A fitted model's guesses:

compound, space group, functional, estimated band gap [eV]
Cu2ZnGeAs4, I-4, ML-HSE06+D3, 0.00
Ba2PdN, Cmcm, ML-hybrid DFT (HSE06), 0.00
orthorhombic Al1 Ba2 In1 O5, "Imma, #74", ML-hybrid DFT (HSE06), 3.33
trigonal B1 La1 O5 Si1, "P31, #144", ML-hybrid DFT (HSE06), 7.21
monoclinic H1 Rb1 Se3 Te1, "C2/m, #12", ML-hybrid DFT (HSE06), 1.38
CsHf10Te4, P4/mmm, ML-hybrid DFT (HSE06), 0.00
Na2Ni2ZrSe4, P-1, ML-hybrid DFT (HSE06), 0.91
K3Ti2ON3, Pnma, ML-hybrid DFT (HSE06), 3.15
triclinic Cs1 S4 Sr1 Ta1, "P-1, #2", ML-hybrid DFT (HSE06), 3.56
cubic Cs1 Na3 S4 Ti1, "P-43m, #215", ML-HSEsol, 3.85
orthorhombic Ba1 Cs1 S3 Sc1, "Cmcm, #63", an ML model of an optimally tuned hybrid with spin-orbit coupling, 3.73
tetragonal Ag2 F16 Hg2 K1 Rb3 Zn2, "I4/mmm, #139", ML-hybrid DFT (HSE06), 1.58
monoclinic Co1 O6 Se1 Sr1, "C2, #5", ML-hybrid DFT (HSE06), 2.99
monoclinic F1 Mg4 N1 O2, "P21/m, #11", ML-hybrid DFT (HSE06), 3.73
C17H18O3S, P-1, ML-hybrid DFT (HSE06), 4.19
trigonal Cd1 Se12 Te4 Ti3, "P31, #144", ML-hybrid DFT (HSE06), 0.94
tetragonal O6 Sc2 W1, "P42/mnm, #136", ML-hybrid DFT (HSE06), 3.93
Ba2Cu2TeSeF2, P4mm, ML-hybrid DFT (HSE06), 2.26
Na3MoF8, C2/c, ML-hybrid DFT (HSE06), 2.59
Gd3AgBi2I13, P-1, ML-hybrid DFT (HSE06), 0.93
orthorhombic C1 Mg2 O4, "Fddd, #70", ML-hybrid DFT (HSE06), 6.49
orthorhombic Ba2 O8 Tc3, "Cmmm, #65", ML-PBE0, 2.86
orthorhombic Cr1 O4 Sn1, "Pnna, #52", ML-GW (G0W0@HSE06), 1.88
tetragonal O4 Pb1 Sn1, "P41212, #92", ML-DD-r²SCANH with spin-orbit coupling, 2.12
monoclinic Ce1 Pb1 Rb2 S4, "P2/m, #10", ML-DD-RSH-CAM with spin-orbit coupling, 1.79
triclinic B4 Hf3 O12, "P-1, #2", ML-hybrid DFT (HSE06), 6.50
triclinic Cu1 F1 Se1, "P-1, #2", ML-hybrid DFT (HSE06), 0.00
cubic B2 O6 Sc1 Tl1, "Pa-3, #205", ML-hybrid DFT (HSE06), 3.58
hexagonal Cr2 N1 Ru3, "P-6m2, #187", ML-hybrid DFT (HSE06), 0.00
monoclinic B1 Ga1 H3 K1 O10 P2, "C2/c, #15", ML-hybrid DFT (HSE06), 7.20
monoclinic Al6 O10, "C2/m, #12", ML-hybrid DFT (HSE06), 5.50
orthorhombic Br9 F3 S4 Se4 Ti4, "Pccm, #49", ML-hybrid DFT (HSE06), 2.13